At the ML-DFT-r2SCAN level, a V3B2/α-Ga2O3 (0001) Schottky junction shows an interfacial energy per unit area (γ_int) of -0.92 J m⁻².
At the ML-DFT-r2SCAN level, In2O5Ra2 (Ima2) shows a mean linear CTE at 300 K of 10.0 ppm/K.
At the ML-DFT-r2SCAN level, Al9Fe2Hg3Rh18Sr6 (Pnma) shows a free-carrier plasma frequency of 2.33 eV.
According to ML-r2SCAN with HSE06 band edges, N on O's site in MnTePdWO8 (P3) (in the growth that favours it most) (remark: further charges may be stable) has a formation energy for E_F in the middle of the band gap of 4.14 eV.
According to ML-DFT-r2SCAN, PtSi3Sb2 (Cc) (remark: without LO-TO splitting) has a highest phonon wavenumber at q = 0 (without LO–TO splitting) of 434 cm⁻¹.
At the ML-r2SCAN+rVV10 level, a-Zr–Mg–Al–Sr–O (16 at.% Zr, 11.6 at.% Mg, 7.6 at.% Al, 4.8 at.% Sr and 59.9 at.% O) (remark: a learned potential made the glass) shows a dens. of 4.34 g/cc.
At the ML-DD-RSH-CAM with spin-orbit coupling level, Cs6Hg3S6Si3Te16 (P2_1) shows a predicted energy band gap of 2.08 eV.
At the ML-DFT-r2SCAN level, the (103) surface plane of Cu2Sr3Zn9 (Immm) shows a WF of 3.15 eV.
According to ML-DFT-r2SCAN, PdPb2 on GaSb(001) has an interfacial energy per unit area (γ_int) of 0.46 J m⁻².
At the ML model of the study of adsorption in HSE06 (starting from r2SCAN's structures) level, the (110) surface of Fe (I-43m) shows a hybrid-DFT (HSE06) adsorption energy for *N of -1.08 eV.
According to ML-DFT-HSE06, Ca2MgSb2 (P21/c) has a predicted energy band gap of 1.46 eV.
At the ML-r2SCAN+rVV10 with HSE06 band edges level, CuAu (101) bonded to SrO-terminated SrTiO3 (001) shows a φ_Bn of 1.51 eV.
At the ML-HSE06+SOC level, Se/Si0.3125Ge0.6875 on Si0.5Ge0.5(001) (remark: this method failed a lab check) shows a valence band offset ΔE_v (positive if lower in Si0.3125Ge0.6875) of -0.57 eV.
At the ML-r2SCAN+rVV10 with HSE06 band edges level, the point defect Eu_In in In2Se3TeZn (P1) (in the growth that favours it most) (remark: further charges may be stable) shows a formation energy for E_F in the middle of the band gap of 1.77 eV.
According to ML-DFT-r2SCAN, Al6LaNi4 (P-6m2) has a K_0 of 126 GPa.
At the ML-DFT-r2SCAN level, GdB2 on 6H-SiC(0001) shows an interfacial energy per unit area (γ_int) of 1.54 J m⁻².
According to ML-r2SCAN+rVV10, a-Hf–Si–Ti–O (18.7 at.% Hf, 11.3 at.% Si, 3.3 at.% Ti and 66.7 at.% O) (remark: a learned potential made the glass) has an elastic modulus (E) of 107 GPa.
According to ML-DFT (LDA), Hf2P3Y (I4/mmm) has a predicted energy band gap of 0.00 eV.
At the ML-r2SCAN+rVV10 level, Br6CdNaTl (P312) shows a m_h of 2.73 m₀.
At the ML-HSE06+SOC level, the junction between InGaAs (In content 31.25%) and InAlP (In content 62.5%), (001) orientation, at the in-plane lattice constant of InP (remark: this method failed a lab check) shows a conduction band offset ΔE_c (positive if lower in In0.3125Ga0.6875As) of 0.77 eV.
At the ML-r2SCAN+rVV10 with HSE06 band edges level, Pm-3m Sr3BiN(100) on F-43m GaAs(100) shows a valence band offset ΔE_v (positive if lower in GaAs) of 0.39 eV.
At the ML-r2SCAN+rVV10 level, the (117) surface plane of Al19Pd4Ti3Zr2 (P4/mmm) shows a WF of 4.45 eV.
At the ML model of a dielectric-dependent hybrid+SOC level, the junction between β-(Al0.375Ga0.625)2O3 and β-Al0.25In0.25Ga1.5O3, (−201) orientation, at the in-plane lattice constant of β-AlGaO3 (remark: this method failed a lab check) shows a valence band offset ΔE_v (positive if lower in β-Al0.25In0.25Ga1.5O3) of -0.31 eV.
According to ML-DFT-r2SCAN, La6Mg2P (Fm-3m) has a predicted energy band gap of 0.00 eV.